These calculated values have been blurred a little, so none is exact.

We consider O-vacancy-assisted migration of O-site F in Al₂O₃ (No. 167, corundum, +1 charge state) (remark: At the highest saddle the closed shell isn't the lowest electronic state), for which the approximate r²SCAN highest saddle-point energy for solute jumps is about 4.78 eV.
Q: What is the approximate r²SCAN highest saddle-point energy for solute jumps for Ti migration by the vacancy mechanism in ZrO2 (P21/c, monoclinic, on Zr's site, paired with a vacancy of Zr, charge -4)? A: 2.8 eV.
The entry for Co-vacancy-assisted migration of Co-site Zn in Co (No. 194, hcp) records the approximate r²SCAN highest saddle-point energy for solute jumps as 0.2 eV.
Question: For Si-vacancy-assisted migration of Si-site Se in Si (+1 charge state, unpaired electrons: 1) (remark: The lowest form's or the saddle's largest moves, in the smaller cell and then in HSE06, add up to over 0.8 Å, so HSE06's value is less sure), what is the highest saddle-point energy for solute jumps in approximate r²SCAN? Answer: about 1.29 eV.
